A machine-learned model estimated all of the following values to approximate the stated functional; they are not calculations or measurements. Some random noise has been added.

In the case of the interface between gold (001) and rutile-type tin dioxide (100) containing a sheet density of 5.5e14 H atoms per cm² (remark: not checked against measurements), the work of separation after relaxation from surrogate r2SCAN meta-GGA is 0.1 J/m2.
At the surrogate HSE06 hybrid DFT level, the stepwise interstitial binding energy for the Ni_i defect trapped by a vacancy decorated with one Sb on adjacent substitutional sites in Si (remark: all defects neutral) is 3.08 eV.
System: the Nb-Co pair (Nb_{Ti}–Co_{i}) in tetragonal strontium titanate; functional: surrogate HSE06 hybrid DFT; pair binding energy for neutral defects (energy cost of separating the pair): 0.5 eV.
The table lists the surrogate HSE06 hybrid DFT binding energy (positive if they attract) (between neutral defects) for O<sub>F</sub>-Si<sub>F</sub> in CaF<sub>2</sub> (Fm-3m) as about 3.25 eV.
Our surrogate r2SCAN+rVV10 estimate of the relaxed work of separation (cost per unit area of detaching the film, with the impurity on the more favourable face) for the scandium (0001)/sinoite-type disilicon dinitride oxide (110) junction incorporating an amount of N equivalent to 1.30 ML (remark: this method failed its lab check) is about 2.1 J/m2.
The entry for the (Ni(Ge) + B(Si)) complex in zinc-blende Si0.5Ge0.5 (F-43m, #216, ordered alloy structure) records the surrogate HSE06 hybrid DFT Eb (positive = bound) for neutral defects as 0.0 eV.
The table lists the surrogate HSE06 hybrid DFT binding energy (positive if they attract) (between neutral defects) for an oxygen-on-silicon substitution complexed with a nitrogen interstitial defect (O_{Si}–N_{i}) in zincblende Si0.5Ge0.5 (alloy in an ordered configuration) as 1.58 eV.
The relaxed interfacial work of separation for iron (110) on Hf-terminated orthorhombic perovskite-type strontium hafnate (010) with 6.0e14 B atoms per square centimetre where the two meet (remark: not checked against measurements), according to surrogate r2SCAN meta-GGA, is 1.45 J/m2.
The entry for a layer of titanium nitride (001) on a substrate of rock salt-type magnesium oxide (110) with C at 0.44 monolayer coverage sandwiched between them (remark: this method failed a lab check: a work of adhesion's change between two substrates) records the surrogate r2SCAN+rVV10 work of separation as 1.3 J/m2.
Question: For the Mg_Ge substitutional defect in the interfacial region of osmium/germanium (111) (remark: an idealized interface), what is the segregation energy (negative when the best interface site is more stable than a site inside the semiconductor) in surrogate r2SCAN meta-GGA? Answer: about -2.3 eV.
Modelling an extra Na atom between lattice sites sitting between the calcium digermanide film and the silicon (111) surface (remark: an idealized interface) with surrogate r2SCAN meta-GGA, one finds that the segregation energy (minimum dopant energy over interface sites minus its energy within the semiconductor) is -0.41 eV.
In this work, the bulk-to-interface segregation energy for an interstitial Ta atom sitting between the LaRh2 (relaxed from COD 1539384) film and the SiGe (001) surface (remark: an idealized interface) at the surrogate r2SCAN meta-GGA level is about -2.0 eV.
The surrogate HSE06 hybrid DFT data give the total binding energy (fully separated minus clustered, neutral charge states throughout) for a dopant-vacancy complex of composition Te2SeV in diamond cubic Si (Fd-3m) as 8.0 eV.
Surrogate HSE06 hybrid DFT puts the E_bind (isolated defects minus complex) for neutral pair from neutral constituents for the In-Cl pair (In_Ge–Cl_i) in germanium (Ge) at 0.8 eV.
The interface segregation energy (lowest-energy interface site minus semiconductor bulk site) obtained with surrogate r2SCAN meta-GGA for the RuZn3/silicon (001) heterointerface hosting interstitial B (remark: an idealized interface) is -3.5 eV.
The surrogate HSE06 hybrid DFT result for the pair binding energy for neutral defects (> 0 is attractive) of the Te(Si)-Co(i) associate in elemental silicon (Si) is 0.2 eV.
